# Learned estimates of DFT results

| crystal | symmetry | case | method | remark | result |
|---|---|---|---|---|---|
| InTa8Te | P4/m | - | ML-HSE06+D3 | - | estimated band gap 0.0 eV |
| P4/nmm PrOCl(001) on R-3m RbHoO2(10-14) | - | - | ML-r2SCAN+rVV10 with HSE06 band edges | 4f levels left out | hole barrier from PrOCl into RbHoO2 -2.6 eV |
| C5Sc8 | C2/m | (31-1) facet | ML-RPBE | - | ΔE_H (RPBE) -1.1 eV |
| Cu2O3Pt5 | P4/mbm | (211) facet | an ML model of the study of adsorption in HSE06+D4 (starting from r2SCAN+rVV10's structures) | - | energy of adsorption of sulfur from D4-corrected HSE06 -1.6 eV |